Properties predicted by machine learning for real and hypothetical materials (not simulated directly)

When the (0001) trigonal ZnS2O6F2 surface (space group #147) (from the bulk band edges) is calculated with ML-HSE06, the ionization potential is 9.58 eV.
When monoclinic Ba4Ca5La6Zn3Pt2 (space group #8) is calculated with ML-r2SCAN, the plasma frequency is 1.39 eV.
We ran ML-r2SCAN on K6PaO6 (space group R-3) and found that its plasma frequency is 0.39 eV.
When orthorhombic SrFe3Mo2O10 (space group #26) is calculated with ML-HSE06 with spin-orbit coupling where it matters, over all directions, the mean electron effective mass is 3.4 electron masses.